Machine-learning estimates, not calculations

P6/mmm TiB2(0001) on I41/amd WB(001); ML-r2SCAN+rVV10; work of separation 5.89 J/m²
film of MgIn$_{2}$S$_{4}$(100) (Fd$\bar{3}$m) on Ba$_{4}$Sb$_{2}$O(001) (I4/mmm); ML-r2SCAN+rVV10; work of separation 0.99 J/m²
film of Cu(100) (Fm$\bar{3}$m) on ZrSe$_{3}$(101) (P2$_{1}$/m); ML-r2SCAN+rVV10 (remark: this method failed a lab check: work of separation); work of separation 1.43 J/m²
Cu(001) on OsB2(210) (ruthenium diboride structure); ML-r2SCAN+rVV10 (remark: this method has passed no lab check, and failed one on pairs that react); work of separation 3.18 J/m²
I41md NbAs(103) on P6/mmm YSi2(11-20); ML-r2SCAN+rVV10; work of separation 1.61 J/m²
film of MgCu$_{2}$(111) (Fd$\bar{3}$m) on ZrH$_{2}$(112) (I4/mmm); ML-r2SCAN+rVV10; work of separation 2.33 J/m²
film of AuSn$_{4}$(001) (Ccce) on BaCu$_{2}$O$_{2}$(100) (I4$_{1}$/amd); ML-r2SCAN+rVV10 (remark: this method failed a lab check: work of separation); work of separation 0.82 J/m²
Pm-3n Nb3Sn(100) on Im-3m Cr(110); ML-r2SCAN+rVV10; work of separation 3.42 J/m²